# ML estimates for known or invented materials

With ML-DFT (r2SCAN), we obtain for RbTl(SeH)2 [I4/m] an average phonon frequency ⟨ω⟩ of 372 cm⁻¹.
Calculations on rhombohedral NaNO3 [R3c] with ML-DFT (r2SCAN) yield an average phonon frequency ⟨ω⟩ of 512 cm⁻¹.
Calculations on monoclinic NaH2PO3 [P21/c] with ML-DFT (r2SCAN) yield an average phonon frequency ⟨ω⟩ of 739 cm⁻¹.
Calculations on orthorhombic MgGeSiO4 [Pnma] with ML-r2SCAN+U yield an average phonon frequency ⟨ω⟩ of 434 cm⁻¹.
With ML-DFT (r2SCAN), we obtain for orthorhombic Lu2Se2S [Cmcm] an average phonon frequency ⟨ω⟩ of 146 cm⁻¹.
Calculations on orthorhombic Ba2CaBiAs [Cmc21] with ML-r2SCAN+rVV10 yield an average phonon frequency ⟨ω⟩ of 99 cm⁻¹.
Calculations on monoclinic KPrSiSe4 [P21] with ML-r2SCAN+rVV10 yield an average phonon frequency ⟨ω⟩ of 158 cm⁻¹.
Calculations on Cs2CdGeTe4 [Fddd] with ML-DFT (r2SCAN) yield an average phonon frequency ⟨ω⟩ of 90 cm⁻¹.
Calculations on CsNpAgBiAuS5 [Cmcm] with ML-r2SCAN+rVV10 yield an average phonon frequency ⟨ω⟩ of 149 cm⁻¹.
Calculations on tetragonal NaAlGeSe4 [I-4] with ML-r2SCAN+rVV10 yield an average phonon frequency ⟨ω⟩ of 171 cm⁻¹.
With ML-r2SCAN+U, we obtain for rhombohedral TmAlS3 [R-3c] an average phonon frequency ⟨ω⟩ of 226 cm⁻¹.
With ML-DFT (r2SCAN), we obtain for CaMg3Sn2 [C2/m] an average phonon frequency ⟨ω⟩ of 151 cm⁻¹.